Rough figures, taken from calculations and perturbed at random

Compound, System, Functional, Remark, Result
"Hf0.5Zr0.5O2 in hafnia's polar orthorhombic form, with Hf and Zr in alternate (001) planes", 1NN complex of the Ta-on-Hf substitution with the Mg-on-Hf substitution, approximate HSE06, the host may rearrange around Mg_Hf–Ta_Hf(+1), thermodynamic charge transition level (+1/0) from the valence band 0.65 eV
"hafnon, HfSiO4", P on the Si sublattice with the N-on-O substitution as its nearest neighbour, approximate HSE06, -, binding energy of the pair in charge state +2 -0.26 eV